| formula | space group | case | method | remark | result |
|---|---|---|---|---|---|
| Ti3Pt5/GaP(100) | - | - | ML-r²SCAN | - | γ_int 0.91 J/m^2 |
| tetragonal intermetallic La2YThAl6 | P4/mmm | - | ML-r²SCAN | - | plasma frequency 3.52 eV |
| orthorhombic lanthanum nickel indium germanide (La2Ni3InGe4) | Immm | - | ML-r²SCAN | - | predicted band-gap energy 0.00 eV |
| monoclinic palladium copper silicide (Pd3Cu2Si4) | C2/m | - | ML-r²SCAN | - | ΔE_f -0.26 eV per atom |
| hexagonal GaP (gallium monophosphide) | P63mc | Sn_Ga | ML-HSE | further charges may be stable | (1+/0) donor level above the valence band 2.08 eV |
| MgGaPOF6 | Ima2 | - | ML-r²SCAN | - | bulk elastic modulus 27.4 GPa |
| monoclinic SrGa2Si2O8 | C2/c | Li_Sr | ML-DD-RSH-CAM | further charges may be stable | (0/1-) acceptor level above the valence band 2.69 eV |
| hexagonal intermetallic Sc2RuIn3 | P63/mmc | neutral V_Ru, Ru-rich conditions | ML-r²SCAN | - | ΔE_f 1.09 eV |